Surrogate-model predictions

Within estimated DFT-HSE06, an iodine–vacancy defect pair (I_O–v_O) in α-quartz GeO2 (P3121, no. 152) (remark: shallow levels aren't counted) is found to have a transition level above valence band (+1/0) of 4.7 eV. Within surrogate DFT-HSE06, an aluminum–nitrogen defect pair (Al_Zn–N_O) in ZnO (remark: shallow levels aren't counted) is found to have a transition level above valence band (+1/0) of 0.57 eV. Within surrogate DFT-HSE06, a tantalum–titanium defect pair (Ta_Hf–Ti_Hf) in baddeleyite-type HfO2 is found to have a binding energy (positive if they attract) (Fermi level at the host's own trapped hole's level) of -0.12 eV. A boron–copper defect pair (B_Ga–Cu_i) in GaN was studied in ML-predicted DFT-HSE06, where its binding energy (positive if they attract) (between neutral defects) equals 0.83 eV. Within ML-DFT-HSE06, a manganese–yttrium defect pair (Mn_Al–Y_Al) in AlN is found to have a binding energy (positive if they attract) (Mn_Al(0) + Y_Al(0) → Mn_Al–Y_Al(0)) of 0.21 eV. I on O's site next to interstitial Li in cubic Sc2O3 (Ia-3) was studied in ML-estimated DFT-HSE06, where its binding energy (positive if they attract) (I_O(+1) + Li_i(+1) → I_O–Li_i(+2)) equals 0.01 eV. Within ML-estimated DFT-HSE06, a tin–sodium defect pair (Sn_Al–Na_i) in theta-Al2O3 is found to have a binding energy (positive if they attract) (Sn_Al(-1) + Na_i(+1) → Sn_Al–Na_i(0)) of 0.96 eV. Sr migration by the vacancy mechanism in InP (F-43m) (zinc-blende, on In's site, paired with a vacancy of In, charge -4) was studied in surrogate DFT-HSE06, where its migration barrier equals 2.09 eV. Within ML-estimated DFT-HSE06, a hydrogen–nickel defect pair (H_Si–Ni_C) in 4H-SiC is found to have a binding energy (positive if they attract) (H_Si(-1) + Ni_C(+2) → H_Si–Ni_C(+1)) of 4.8 eV. Within ML-estimated DFT-HSE06, a nitrogen–fluorine defect pair (N_O–F_i) in rutile SnO2 is found to have a binding energy (positive if they attract) (Fermi level at mid-gap) of 0.25 eV. Vacancy-assisted diffusion of substitutional sodium on lanthanum sites in La2O3 (P-3m1, no. 164) (hexagonal, -5 charge state) was studied in ML-DFT-HSE06, where its migration barrier equals 1.66 eV. An indium–silicon defect pair (In_Zr–Si_Zr) in monoclinic ZrO2 (P21/c, no. 14) was studied in ML-predicted DFT-HSE06, where its binding energy (positive if they attract) (In_Zr(-1) + Si_Zr(+1) → In_Zr–Si_Zr(0)) equals 0.6 eV. Within ML-predicted DFT-HSE06, Si on Cd's site next to interstitial H in zinc-blende CdTe (F-43m) is found to have a binding energy (positive if they attract) (Fermi level at mid-gap) of 0.19 eV. A tellurium–hydrogen defect pair (Te_O–H_i) in HfZrO4 (Pc, no. 7) (ordered alloy) was studied in ML-predicted DFT-HSE06, where its binding energy (positive if they attract) (Te_O(+4) + H_i(+1) → Te_O–H_i(+5)) equals -0.2 eV. Within ML-DFT-HSE06, Ag on B's site next to Si on B's site in BN (F-43m) is found to have a binding energy (positive if they attract) (Fermi level at the conduction band's bottom) of 1.3 eV. An arsenic–lithium defect pair (As_Si–Li_i) in low quartz (SiO2) was studied in ML-predicted DFT-HSE06 (remark: shallow levels aren't counted), where its transition level above valence band (0/-2) equals 7.29 eV. A scandium–zirconium defect pair (Sc_Mg–Zr_Mg) in MgO was studied in ML-estimated DFT-HSE06, where its binding energy (positive if they attract) (Sc_Mg(0) + Zr_Mg(0) → Sc_Mg–Zr_Mg(0)) equals 0.58 eV. Within ML-predicted DFT-HSE06, a sulfur–hydrogen defect pair (S_O–H_i) in rutile (TiO2) (remark: shallow levels aren't counted) is found to have a transition level above valence band (+3/+1) of 1.51 eV. Vacancy-assisted diffusion of substitutional tellurium on oxygen sites in BeO (P63mc, no. 186) (wurtzite, -2 charge state) was studied in surrogate DFT-HSE06, where its migration barrier equals 5.83 eV. Migration of the lutetium interstitial in WS2 (P63/mmc, no. 194) (bulk 2H, +3 charge state) was studied in surrogate DFT-r2SCAN, where its migration barrier equals 1.53 eV. Li on Ga's site next to interstitial C in β-Ga2O3 (C2/m) was studied in ML-predicted DFT-HSE06, where its binding energy (positive if they attract) (between neutral defects) equals 5.69 eV.